Surrogate-model predictions

Calculations on a Pb(111)/CaO(001) stack with ML-predicted r2SCAN+rVV10 (remark: this method failed a lab check: a work of adhesion's change between two substrates) yield a work of separation (WoS) of 0.5 J/m^2.